Approximate values: calculated results with some random noise added.

In approximate r²SCAN (Ansatz, on VASP's structure, k points: 4), the ΔE_seg (bulk reference) associated with a-Ti0.33Si0.67/Si interface model 3 with As_Si in plane 4 (site 1, 4 Si in the first shell) is -0.8 eV.
For the electron SBH shift for a-Ti0.50Si0.50/Si interface model 7 with Ga_Si in plane 5 (site 1, 4 Si in the first shell), the approximate HSE06 + spin-orbit coupling value is about 1.07 eV.
The approximate HSE06 E_bind for neutral defects (> 0 is attractive) for B on Si's site next to C on O's site in α-quartz SiO2 (P3221) is 3.9 eV.
Checked the approximate r2SCAN site energy inside Si0.5Ge0.5 with respect to that inside Si for nitrogen substituted for germanium or silicon at the interface of Si0.5Ge0.5 grown on Si(110) (incorporated dose: 1.19x10^14 at/cm2) (remark: another sort of site lies lower; the alloy is an ordered stand-in) and got about -0.11 eV.
Density functional theory with approximate r2SCAN puts the site-energy difference ΔE (In0.5Al0.5P interior − In0.5Ga0.5P interior) for Cu as an interstitial at the interface of In0.5Al0.5P on In0.5Ga0.5P(001) (1.55×10¹⁴ per cm²) at -0.11 eV.
The approximate r2SCAN functional places the segregation energy from bulk Si for tin substituted for germanium or silicon at the interface of Si0.75Ge0.25 grown on Si(001) (incorporated dose: 1.69x10^14 at/cm2) (remark: the alloy is an ordered stand-in) at -0.1 eV.
Density functional theory with approximate r²SCAN+rVV10 with HSE06 band edges puts the valence band discontinuity ΔEv (positive if higher in MoSeTe) for PtTe2 on MoSeTe (remark: this method failed a lab check: barrier for holes) at about -0.5 eV.
The approximate HSE06 result for the (0/-) level relative to the valence band maximum of interstitial oxygen neighboring interstitial oxygen in low quartz (silicon(IV) oxide) is 4.93 eV.
Within approximate r2SCAN, the site energy inside Si0.5Ge0.5 with respect to that inside Si for arsenic substituted for germanium or silicon at the interface of Si0.5Ge0.5 grown on Si(001) (incorporated dose: 1.69x10^14 at/cm2) (remark: the alloy is an ordered stand-in) comes to 0.1 eV.
With the approximate HSE06 functional, the (+/-) level's depth below the conduction band minimum for a silicon atom occupying a scandium lattice site in C-type scandium sesquioxide works out to 0.65 eV.
Based on approximate r²SCAN+rVV10, the work of separation for Fddd TiSi2(001) on I-4 InPS4(100) (remark: this method failed a lab check: work of separation) is estimated at about 1.3 J/m^2.
At the approximate r²SCAN+rVV10 with HSE06 band edges level, the electron injection barrier for orthorhombic W2C(101)/enargite Cu3AsS4(010) (remark: this method failed a lab check: a barrier's change between two metals on one substrate) is 0.53 eV.
The minimum energy found with respect to the nearest pair for charge -1 and defect–defect distance 3.39 Å that approximate r2SCAN assigns to a hafnium atom occupying a germanium lattice site neighboring a nitrogen atom occupying an oxygen lattice site in α-quartz germanium(IV) oxide is -0.66 eV.
The table lists the approximate r2SCAN ΔE_seg (deepest site) for Ta with K in solid solution (800 K) as about -1.92 eV.
